Within ML-DFT-r2SCAN, monoclinic Pt2Ir2Ge2B (C2/m) is found to have an estimated electronic band gap of 0.00 eV. Within ML-DFT-r2SCAN, orthorhombic Ti6N4Bi (Cmcm) is found to have an estimated electronic band gap of 0.00 eV.